Calculated results with some random noise added

Within approximate HSE06 hybrid DFT, vanadium migration by the interstitial mechanism in Si (space group Fd-3m) (diamond-cubic, charge 0, unpaired electrons: 1) (remark: If the spin changes on the way, to 5 unpaired electrons, the barrier in r2SCAN could be as low as 1.18 eV; In HSE06 the form with 5 unpaired electrons is 0.09 eV lower, and its own barrier is 1.00 eV; If the spin changes on the way, to 3 unpaired electrons, the barrier in r2SCAN could be as low as 1.38 eV; If the spin changes on the way, to 3 unpaired electrons, the barrier in HSE06 could be as low as 1.12 eV) is found to have a migration energy (Em) for three-dimensional transport of 1.65 eV.
The In_B–V_B complex in the -3 charge state in BAs (zinc-blende) was studied in approximate HSE06 (remark: The r2SCAN search in 216 sites also met a path whose top is at only about 3.4 eV), where its kinetic barrier to long-range diffusion (in all three dimensions) equals 3.97 eV.
Pt on the Co site paired with a Co vacancy in hcp Co was studied in approximate r2SCAN, where its migration energy (in all three dimensions) equals 0.92 eV.
Within approximate HSE06, interstitial N with charge 0 in SiC (space group P63mc) (4H, unpaired electrons: 1) is found to have a migration enthalpy (within the (0 0 1) plane) of 2.4 eV.